Q: What does ML-DFT (r2SCAN) give for Al3B5 in R-3m?
A: The formation energy is 0.02 eV/atom.

Task: estimate the ML-HSE06 + spin-orbit coupling result for the junction between GaP and Zn0.6875Mg0.3125S0.3125Se0.6875 (substrate: GaAs(110)) (remark: this method failed a lab check).
Answer: electron barrier from the first layer into the second 0.00 eV

Q: What does ML-r2SCAN+rVV10 with HSE06 band edges give for GeSe monolayer/TiTe2 (remark: this method failed a lab check)?
A: The electron barrier is 1.62 eV.

Q: What does ML-r2SCAN+rVV10 give for amorphous Al55Si33Hf12 oxide (remark: a learned potential made the glass)?
A: The formation energy is -3.17 eV/atom.